Task: estimate the ML-r2SCAN meta-GGA result for rhombohedral BaMg2V2O8 (R-3, no. 148) (remark: without LO-TO splitting).
Answer: highest optical phonon frequency at Γ 927 cm^-1

Q: What does ML-r2SCAN meta-GGA give for rhombohedral RhRuF6 (R-3, no. 148) (remark: without LO-TO splitting)?
A: The highest optical phonon frequency at Γ is 569 cm^-1.

Q: What does ML-r2SCAN meta-GGA give for orthorhombic La4Lu2Hf2TiO15 (P212121, no. 19) (remark: without LO-TO splitting)?
A: The highest optical phonon frequency at Γ is 763 cm^-1.

Task: estimate the ML-r2SCAN meta-GGA result for orthorhombic LiCu2PS4 (Pmn21, no. 31) (remark: without LO-TO splitting).
Answer: highest optical phonon frequency at Γ 523 cm^-1

Q: What does ML-r2SCAN meta-GGA give for orthorhombic LiGaBr2Cl2 (P212121, no. 19) (remark: without LO-TO splitting)?
A: The highest optical phonon frequency at Γ is 400 cm^-1.

Q: What does ML-r2SCAN+rVV10 give for monoclinic Rb3Ca2PaSe6 (C2/m, no. 12) (remark: without LO-TO splitting)?
A: The highest optical phonon frequency at Γ is 229 cm^-1.

Task: estimate the ML-r2SCAN+rVV10 result for orthorhombic Th2H3N (Cmcm, no. 63) (remark: without LO-TO splitting).
Answer: highest optical phonon frequency at Γ 1248 cm^-1

Task: estimate the ML-r2SCAN+rVV10 result for monoclinic Ag2PtS3 (C2/m, no. 12) (remark: without LO-TO splitting).
Answer: highest optical phonon frequency at Γ 358 cm^-1

Task: estimate the ML-r2SCAN meta-GGA result for orthorhombic Na2AgRhF8 (Cmmm, no. 65) (remark: without LO-TO splitting).
Answer: highest optical phonon frequency at Γ 609 cm^-1

Task: estimate the ML-r2SCAN meta-GGA result for triclinic Ag2RhV2Se6 (P-1, no. 2) (remark: without LO-TO splitting).
Answer: highest optical phonon frequency at Γ 303 cm^-1

Q: What does ML-HSE06 hybrid DFT give for monoclinic Mg2SiSnO6 (C2, no. 5) (remark: without LO-TO splitting)?
A: The highest optical phonon frequency at Γ is 906 cm^-1.

Task: estimate the ML-r2SCAN+rVV10 result for orthorhombic KI2 (Pnna, no. 52) (remark: without LO-TO splitting).
Answer: highest optical phonon frequency at Γ 151 cm^-1

Task: estimate the ML-r2SCAN meta-GGA result for MgAgF4 (R3) (remark: without LO-TO splitting).
Answer: highest optical phonon frequency at Γ 491 cm^-1

Q: What does ML-r2SCAN+rVV10 give for PrBiS3 (P21/c) (remark: without LO-TO splitting)?
A: The highest optical phonon frequency at Γ is 321 cm^-1.

Q: What does ML-r2SCAN meta-GGA give for Ba2RuH6 (Fm-3m) (remark: without LO-TO splitting)?
A: The highest optical phonon frequency at Γ is 1703 cm^-1.

Task: estimate the ML-r2SCAN meta-GGA result for monoclinic AgAsSe3 (P21/c, no. 14) (remark: without LO-TO splitting).
Answer: highest optical phonon frequency at Γ 284 cm^-1

Q: What does ML-r2SCAN+rVV10 give for BePd7Se14O42F16 (Pmn21) (remark: without LO-TO splitting)?
A: The highest optical phonon frequency at Γ is 1011 cm^-1.

Task: estimate the ML-r2SCAN meta-GGA result for NaGaS2 (Pna21) (remark: without LO-TO splitting).
Answer: highest optical phonon frequency at Γ 372 cm^-1

Task: estimate the ML-r2SCAN+rVV10 result for Au2SnSe3F2 (Pnma) (remark: without LO-TO splitting).
Answer: highest optical phonon frequency at Γ 374 cm^-1

Task: estimate the ML-r2SCAN meta-GGA result for hexagonal Fe2NP (P63/mmc, no. 194) (remark: without LO-TO splitting).
Answer: highest optical phonon frequency at Γ 633 cm^-1

Task: estimate the ML-r2SCANh result for tetragonal Sn3O4 (P42/mbc, no. 135) (remark: without LO-TO splitting).
Answer: highest optical phonon frequency at Γ 631 cm^-1

Task: estimate the ML-r2SCAN+U+rVV10 result for orthorhombic Sr3Ca3Fe4Cl4O10 (Pna21, no. 33) (remark: without LO-TO splitting).
Answer: highest optical phonon frequency at Γ 749 cm^-1

Task: estimate the ML-r2SCAN meta-GGA result for Ti6SnSb (Pm-3) (remark: without LO-TO splitting).
Answer: highest optical phonon frequency at Γ 274 cm^-1

Q: What does ML-r2SCAN+U give for Ra3W2O9 (R-3m) (remark: without LO-TO splitting)?
A: The highest optical phonon frequency at Γ is 863 cm^-1.